amorphous Al46N23Zn20In11 oxide by ML-r2SCAN+rVV10 (remark: a learned potential made the glass) => formation energy relative to the pure elements -2.40 eV per atom
amorphous B62Si15S16Al7 oxide by ML-r2SCAN+rVV10 (remark: a learned potential made the glass) => mass per unit volume 2.15 g/cc
Gd2W3O12 (P213) by ML-HSE06 hybrid DFT => electronic dielectric constant 2.57
Ni3Pt (Pm-3m), (1 1 1)-oriented surface by an ML model of the study of adsorption in HSE06+D4 (starting from r2SCAN's structures) => N* adsorption energy ΔE_ads (hybrid DFT, HSE06+D4) -0.04 eV